Estimates for ideal, clean interfaces

| Formula | Functional | Remark | Work of separation [J/m²] |
|---|---|---|---|
| Cu₂HgSiTe₄(001) on top of InGaAs₂(001) [zincblende (100)] | estimated r²SCAN+rVV10 | - | 0.89 |
| Pm-3n Nb3Ge(111) on Pmn21 Cu2HgSiS4(010) | estimated r²SCAN+rVV10 | this method failed a lab check: work of separation | 2.58 |
| Nb₃Au(110) on top of Sn(101) | estimated r²SCAN+rVV10 | - | 3.15 |
| Co₂FeAl(111) on top of Sr₂ZnN₂(110) | estimated r²SCAN+rVV10 | this method failed a lab check: work of separation | 2.34 |
| NbC(100) on top of Ca(111) | estimated r²SCAN+rVV10 | - | 1.7 |
| Cu(110) on top of YGa₂(0001) | estimated r²SCAN+rVV10 | - | 3.06 |
| Pm-3m TiRu(110) on R-3c LaCuO3(11-20) | estimated r²SCAN+rVV10 | - | 5.19 |
| NdZn(100) on top of InP(100) | estimated r²SCAN+rVV10 | this method failed a lab check: work of separation | 2.7 |
| HgIn(011̄2) on top of Bi₂Ir₂O₇(111) | estimated r²SCAN+rVV10 | - | 1.41 |
| Ti₂InN(0001) on top of Pt(100) | estimated r²SCAN+rVV10 | - | 6.63 |
| Ti₃InN(100) on top of In(110) | estimated r²SCAN+rVV10 | - | 2.18 |
| P-6m2 TaN(10-10) on R-3m As(0001) | estimated r²SCAN+rVV10 | - | 0.46 |
| P63/mmc Ta2GaC(0001) on Pm-3m VIr3(100) | estimated r²SCAN+rVV10 | - | 6.77 |
| Pnma Co2Si(100) on C2/m NbTe2(10-1) | estimated r²SCAN+rVV10 | - | 2.25 |
| TiSi₂(111) [Fddd] on top of WB(001) | estimated r²SCAN+rVV10 | - | 3.17 |
| TaAs(001) on top of YB₄(001) | estimated r²SCAN+rVV10 | - | 3.29 |
| Bi₄Se₃(0001) on top of hexagonal MoTe₂(0001) | estimated r²SCAN+rVV10 | this method failed a lab check: work of separation | 0.31 |
| Na₂HgO₂(001) on top of Cu₂ZnSnS₄(001) | estimated r²SCAN+rVV10 | - | 0.78 |
| P63mc PbI2(0001) [4H polytype] on Fm-3m NaCl(110) | estimated r²SCAN+rVV10 | - | 0.21 |
| Al(001)/TaC(110) interface | estimated r²SCAN+rVV10 | this method has passed no lab check, and failed one on pairs that react | 3.51 |
| LaRu₂(111) on top of NaI(100) | estimated r²SCAN+rVV10 | this method failed a lab check: work of separation | 0.64 |
| Mg₃NF₃(100) on top of Cu₂CdSiTe₄(001) | estimated r²SCAN+rVV10 | - | 0.79 |
| LaZn(110) on top of Sr₄P₂O(001) | estimated r²SCAN+rVV10 | this method failed a lab check: work of separation | 0.98 |
| TaMoN(001) on top of RuAl(100) | estimated r²SCAN+rVV10 | - | 4.89 |